Task: estimate the ML-HSE06 with spin–orbit coupling result for the In$_{0.625}$Ga$_{0.375}$As/Cd$_{0.4375}$Mg$_{0.5625}$Se interface, (001) orientation, at the in-plane lattice constant of Zn$_{0.8125}$Mg$_{0.1875}$Te (remark: this method failed a lab check).
Answer: CBM of Cd$_{0.4375}$Mg$_{0.5625}$Se relative to In$_{0.625}$Ga$_{0.375}$As 0.82 eV